Machine-learning estimates, not calculations

Task: estimate the estimated r²SCAN+rVV10 result for P21/m ZrSe3(001) on Fm-3m MnS(100).
Answer: work of separation W_sep 0.4 J/m^2

Task: estimate the estimated r²SCAN+rVV10 result for the SiC(11−20) (4H structure)–Be(0001) interface (remark: this method failed its lab check).
Answer: work of separation W_sep 2.5 J/m^2

Q: What does estimated r²SCAN+rVV10 give for a Pnnm NiSb2(110)/R3c BiFeO3(11-20) stack (remark: this method failed a lab check: work of separation)?
A: The work of separation W_sep is 1 J/m^2.

Task: estimate the estimated r²SCAN+rVV10 result for a P21/c MoO2(010)/R-3m Ba3As2O8(0001) stack (remark: this method failed a lab check: work of separation).
Answer: work of separation W_sep 0.6 J/m^2

Task: estimate the estimated r²SCAN+rVV10 result for the HfC(001) (rock salt structure)–CoAl(110) interface (remark: this method has passed no lab check, and failed one on pairs that react).
Answer: work of separation W_sep 2.7 J/m^2

Q: What does estimated r²SCAN+rVV10 give for Fm-3m LaH2(111) on P42/nmc Nb4O5(101)?
A: The work of separation W_sep is 2.1 J/m^2.

Q: What does estimated r²SCAN+rVV10 give for an I41md TaP(001)/Immm LiC(101) stack (remark: this method failed a lab check: work of separation)?
A: The work of separation W_sep is 3.2 J/m^2.

Task: estimate the estimated r²SCAN+rVV10 result for a Pm-3m Cu3Au(100)/Fm-3m VN(100) stack.
Answer: work of separation W_sep 2 J/m^2

Task: estimate the estimated r²SCAN+rVV10 result for a Pm-3m YbHg(111)/Pm-3m YbIn(111) stack.
Answer: work of separation W_sep 2.3 J/m^2

Task: estimate the estimated r²SCAN+rVV10 result for Rh(111) on PdSi(011) (MnP structure) (remark: this method has passed no lab check, and failed one on pairs that react).
Answer: work of separation W_sep 3.9 J/m^2

Q: What does estimated r²SCAN+rVV10 give for a Pm-3m Cu3Au(110)/Pm-3m ThTe(111) stack?
A: The work of separation W_sep is 3.1 J/m^2.

Task: estimate the estimated r²SCAN+rVV10 result for a Fm-3m Co2MnSn(100)/Fm-3m NdSb(100) stack.
Answer: work of separation W_sep 2.5 J/m^2

Task: estimate the estimated r²SCAN+rVV10 result for P42/mnm RuO2(100) on C2 Ni5Ge3(100).
Answer: work of separation W_sep 2.4 J/m^2

Q: What does estimated r²SCAN+rVV10 give for a P6/mmm ScB2(11-20)/P4/nmm AgLaOS(001) stack (remark: this method failed a lab check: work of separation)?
A: The work of separation W_sep is 2.3 J/m^2.

Task: estimate the estimated r²SCAN+rVV10 result for a Pm-3m LaSn3(111)/I4/mmm In(001) stack.
Answer: work of separation W_sep 1.1 J/m^2

Task: estimate the estimated r²SCAN+rVV10 result for a P213 RhSi(100)/Pm-3m Ni3Si(110) stack.
Answer: work of separation W_sep 4.1 J/m^2

Task: estimate the estimated r²SCAN+rVV10 result for a Pmn21 Ag3PS4(100)/Cmcm TlI(001) stack.
Answer: work of separation W_sep 0.5 J/m^2

Q: What does estimated r²SCAN+rVV10 give for a C2/m TaAs2(20-1)/Fm-3m LuS(100) stack?
A: The work of separation W_sep is 2 J/m^2.

Task: estimate the estimated r²SCAN+rVV10 result for P63/mmc Lu(0001) on I4/m Nb5Se4(110).
Answer: work of separation W_sep 2.3 J/m^2

Q: What does estimated r²SCAN+rVV10 give for a C2/m TiO(20-1)/Pnnm OsAs2(101) stack (remark: this method failed a lab check: work of separation)?
A: The work of separation W_sep is 2.7 J/m^2.

Q: What does estimated r²SCAN+rVV10 give for an I-4 Cu2ZnSnS4(001)/R-3c LaAlO3(01-12) stack?
A: The work of separation W_sep is 1.5 J/m^2.

Q: What does estimated r²SCAN+rVV10 give for an Im-3m Li(111)/Pm-3m PrB6(111) stack?
A: The work of separation W_sep is 1.6 J/m^2.

Task: estimate the estimated r²SCAN+rVV10 result for a R3m NiS(02-21)/Ccce AuSn4(010) stack.
Answer: work of separation W_sep 0.9 J/m^2

Q: What does estimated r²SCAN+rVV10 give for a Fm-3m CdF2(110)/Fm-3m Tl2PtCl6(110) stack?
A: The work of separation W_sep is 0.3 J/m^2.